# Learned estimates of DFT results for possibly hypothetical materials (not simulated directly)

crystal  space group  case  method  remark  result
LaGa0.75Sc0.25O3/K0.5Ag0.5Ta0.5Nb0.5O3 on BaTiO3(001)  -  -  an ML model of a dielectric-dependent hybrid with spin–orbit coupling  this method failed a lab check  ΔE_v (LaGa0.75Sc0.25O3 relative to K0.5Ag0.5Ta0.5Nb0.5O3) -0.31 eV
cubic Ir (iridium)  #225  Pt as a dilute alloying solute  ML-DFT (r2SCAN)  -  heat of solution with respect to the pure elemental solute 0.26 eV